Machine-learning estimates, not calculations

Calculations on an extra, interstitial Co atom beside substitutional Cl on the O sublattice in m-ZrO2 with ML-estimated HSE06 (remark: shallow levels aren't counted) yield a thermodynamic charge transition level (+1/0) from the valence band of 4.52 eV.
Calculations on a nearest-neighbor pair of Li in place of one Ge atom and La substituting for Ge in quartz-type GeO2 with surrogate HSE06 (remark: shallow levels aren't counted) yield a 0/-1 ionization level above the VBM of 2.21 eV.
With ML-predicted r2SCAN, we obtain for vacancy-mediated Mo diffusion in SnO2 (P42/mnm) (rutile, on Sn's site, paired with a vacancy of Sn, charge -2) an energy barrier for diffusion (excluding formation) of 3.77 eV.
With estimated HSE06, we obtain for P on O's site next to interstitial C in wurtzite ZnO (P63mc) a binding energy (attraction positive) for P_O(+1) + C_i(+2) → P_O–C_i(+3) of 1.03 eV.
Calculations on O substituting for As beside Na on the Al site in zinc-blende AlAs with surrogate HSE06 (remark: shallow levels aren't counted) yield a +1/0 charge-state transition energy above the VBM of 0.12 eV.
Calculations on the first-neighbour pair formed by one F atom in an interstitial position and interstitial Cu in bixbyite In2O3 with ML-predicted HSE06 (remark: shallow levels aren't counted) yield a (+1/0) level measured from the valence band maximum of 1.79 eV.
Calculations on a Cd_Hf substitution paired with substitutional Y on the Hf sublattice in monoclinic HfO2 with surrogate HSE06 (remark: shallow levels aren't counted) yield a transition level above valence band (+1/0) of 0.29 eV.
Calculations on Hf occupying one Ga site directly beside Cd occupying one Ga site in InGaZnO4 (P2/m) (an ordered alloy) with surrogate HSE06 yield a binding energy for Cd_Ga(0) + Hf_Ga(+1) → Cd_Ga–Hf_Ga(+1) of 0.2 eV.
With ML-HSE06, we obtain for an interstitial Li atom directly beside the B-on-In substitution in zinc-blende InP an energy gain upon B_In(0) + Li_i(+1) → B_In–Li_i(+1) of 0.02 eV.
Calculations on interstitial F directly beside Se on the N sublattice in wurtzite GaN (P63mc) with ML-HSE06 (remark: shallow levels aren't counted) yield a transition level above valence band (+2/0) of 0.23 eV.
Calculations on a complex of a P_Ge substitution and a lithium atom at an interstitial site in Ge-I with estimated HSE06 (remark: shallow levels aren't counted) yield a +2/0 charge-state transition energy above the VBM of 0.55 eV.
With ML-predicted HSE06, we obtain for K on Si's site next to interstitial K in α-quartz SiO2 a binding energy of the pair in charge state -2 of 3.07 eV.
Calculations on the Cd_Ga-V_O complex in β-Ga2O3 (C2/m) with surrogate HSE06 (remark: shallow levels aren't counted) yield a transition level above valence band (+1/-1) of 3.06 eV.
Calculations on Si atom at an interstitial site with charge 0 in bulk 2H-WS2 with estimated r2SCAN yield a migration barrier of 0.91 eV.
With ML-HSE06, we obtain for a complex of a vacancy on the B sublattice and the Y_B substitutional defect at nearest-neighbour separation in h-BN (P63/mmc) (remark: shallow levels aren't counted) a -2/-3 thermodynamic level (from VBM) of 5.1 eV.
With ML-predicted HSE06, we obtain for Au migration by the interstitial mechanism in CaF2 (Fm-3m) (fluorite-type, charge +2) an activation energy for migration of 1.95 eV.
With ML-HSE06, we obtain for the interstitial Sr atom carrying total charge +2 in Al2O3 (C2/m) (θ-phase) a diffusion barrier of 1.13 eV.
With estimated HSE06, we obtain for the S-on-C substitution in the first coordination shell of the F_i defect in diamond a binding energy (positive if they attract) (between neutral defects) of 5.6 eV.
With ML-estimated HSE06, we obtain for Sc on Sn's site next to a vacancy of O in litharge-type SnO a binding energy (positive if they attract) (Sc_Sn(+1) + v_O(0) → Sc_Sn–v_O(+1)) of 0.5 eV.
Calculations on Li replacing a Ga atom next to Sn at a Ga site in cubic GaAs with estimated HSE06 (remark: shallow levels aren't counted) yield a location of ε(0/-1) above the valence band edge of 0.05 eV.
With ML-estimated HSE06, we obtain for Mg replacing a Si atom beside an In_C substitution in 4H-SiC (remark: shallow levels aren't counted) a ε(-1/-2) above the valence band maximum of 2.34 eV.
Calculations on a nearest-neighbor pair of interstitial sodium and a Cd_W substitution in 2H-WSe2 (P63/mmc) with surrogate HSE06 (remark: shallow levels aren't counted) yield a location of ε(0/-1) above the valence band edge of 0.3 eV.
Calculations on Re in interstitial configuration [+3] in Si2N2O (orthorhombic) with surrogate HSE06 yield an activation energy for migration of 1.09 eV.
With ML-predicted HSE06, we obtain for the Fe_Sc-V_Sc pair carrying total charge -3 in bixbyite Sc2O3 a migration barrier of 2.4 eV.